Estimates, from a fitted model

For each compound: ML-estimated index n; ML-estimated shear modulus [gigapascals]; ML-estimated Young's modulus [GPa]; ML-estimated polycrystalline bulk modulus [GPa]
RbCoBr₃ is 1.82 7.4 19 17
CeYO3 is 2.00 63 170 140
Ce2P6O13 is 1.67 23 57 35
Pb0.552Cd0.2457Ca0.0273Sr0.175F2 is 1.67 25 65 65
Tm₂Pt₂O₇ is 2.46 90 230 220
SrSm₂NiO₅ is 2.06 69 170 130
Mn2Cr3H8N2O12 is 1.84 27 68 57
SrTi(SiO3)3 is 1.73 61 160 120